Surrogate-model predictions

ML-predicted r²SCAN+rVV10 run on cubic ScPt(111) on cubic Ca(100) finished: ideal work of separation (W_sep) = 2.44 J/m2